formula  symmetry  system  functional  result
triclinic ScCoGa3  P-1  -  ML-r2SCAN  spin polarisation at Fermi level 0 %
CsNaCaI3Br  Cmc21  -  ML-r2SCAN  total infrared intensity 768 km/mol
trigonal Fe3Ir3Pd2Ru2Pt2  P-3m1  -  ML-r2SCAN  lowest plasmon 17.1 eV
film of LaP (100) on ferroelectric orthorhombic HfO2 (100)  -  -  ML-r2SCAN+rVV10  interface dipole -1.06 eV
tetragonal SrPt2Au4  I4/mmm  -  ML-r2SCAN  cohesive energy 4.25 eV/atom
tetragonal Zr2Au3In  P4mm  -  ML-r2SCAN  volume 19.6 Å³/atom
BaAu3Ga2  Cmcm  -  ML-r2SCAN  elastic constant (C13) 56 GPa
hexagonal Ge3Zn  P6_3/mmc  -  ML-r2SCAN  volume 22.0 Å³/atom
hexagonal Li2LaGaTe4  P6_1  -  ML-r2SCAN  estimated least direct gap 1.44 eV
monoclinic Sr2Mg2Hg  C2/c  -  ML-r2SCAN  elastic constant (C66) 14.5 GPa
orthorhombic Na8La7YS16  Fmmm  at a temperature of 300 K  ML-r2SCAN+rVV10  frequency below which heat is carried (50%) 40.0 cm-1
orthorhombic HoGa2Y  Pnma  -  ML-r2SCAN  interband ε2 (5 eV) 9.3